# Machine-learning estimates (not simulated directly)

At the ML-r2SCAN, quasi-harmonic to first order level, triclinic FeN4 (P-1) shows a mean linear thermal expansion coefficient at 300 K from r2SCAN of 21.5 ×10⁻⁶ K⁻¹.
According to ML-r2SCAN, quasi-harmonic to first order, cubic In3Cr3Al2 (Ia-3d) has a mean linear thermal expansion coefficient at 300 K from r2SCAN of 17.0 ×10⁻⁶ K⁻¹.
At the ML-DFT-r2SCAN level, Ba4SrMg5 (P4/mmm) shows an average linear thermal expansivity at T = 300 K of 21.2 ×10⁻⁶ K⁻¹.
According to ML-DFT-r2SCAN, orthorhombic La2Al4O9 (Pbam) has an average linear thermal expansivity at T = 300 K of 5.6 ×10⁻⁶ K⁻¹.